Compound	Symmetry	Case	Functional	Remark	Result
Zr₃Nb₃CuO₁₄	Cmcm	temperature: 300	ML-DFT-r2SCAN	-	Tr(κL)/3 of the isotopically pure material at 300 K (BTE, r2SCAN functional) 2.4 W/m-K
amorphous SiO₂/HfO₂ gate stack with 75% Bi–25% W oxide dipole layer	-	-	ML-DFT-r2SCAN	a learned potential made the glass; this method failed a lab check; the HfO2 is largely crystalline	Vth shift -0.59 V
Hf₄In₅Al₂	P2/m	-	ML-DFT-r2SCAN	-	E_f -0.3 eV atom⁻¹
Ge/Cd₀.₆₂₅Mg₀.₃₇₅Se₀.₉₃₇₅Te₀.₀₆₂₅ heterojunction (substrate: InP(110))	-	-	ML-HSE06 with spin–orbit coupling	this method failed a lab check	CBO (Cd₀.₆₂₅Mg₀.₃₇₅Se₀.₉₃₇₅Te₀.₀₆₂₅ − Ge) 0.3 eV
MoCr₂	Fd3̄m	-	ML-PBEsol with spin–orbit coupling	-	resistivity ρ at 300 K 83 micro-ohm cm
a-As₁₇Sb₃₈Se₄₅ (at.%)	-	-	ML-r2SCAN+rVV10	a learned potential made the glass	energy of formation ΔEf -0.1 eV atom⁻¹
Au₃In₂Al	Cmcm	-	ML-DFT-HSE06	-	estimated bandgap 0.0 eV
Ba2V3O9	Cc	-	ML-r2SCAN+U and HSE06	-	εs 14